These calculated values have been blurred a little, so none is exact

With approximate r2SCAN, we obtain for Ar(i) carrying total charge 0 in Si3N4 (P63/m) (β-phase) a migration barrier (along [0 0 1]) of 0.27 eV.
Calculations on the Ga_Si-P_Si complex in 4H-SiC with approximate HSE06 yield an equilibrium binding energy at the conduction band's bottom of 0.37 eV.
With approximate HSE06, we obtain for Ga on Al's site next to interstitial H in θ-Al2O3 (C2/m) a transition level above valence band (+1/-1) of 4.64 eV.
Calculations on the nearest-neighbour configuration of Ba at a site normally held by Hf and Mg occupying one Hf site in monoclinic HfO2 with approximate HSE06 (remark: the host may rearrange around Ba_Hf–Mg_Hf(0); the host may rearrange around Ba_Hf(0)) yield a binding energy (positive if they attract) (between neutral defects) of 1.38 eV.